Machine-learning estimates, not calculations

{"formula": "W(110) [Im-3m] on top of LaAsTe(001) [Pnma]", "xc": "estimated r²SCAN+rVV10", "remark": "this method failed a lab check: work of separation", "ideal work of separation [J/m^2]": 1.88}
{"formula": "ThIr5(0001) [P6/mmm] on top of NdGaO3(110) [Pnma]", "xc": "estimated r²SCAN+rVV10", "remark": "this method failed a lab check: work of separation", "ideal work of separation [J/m^2]": 2.21}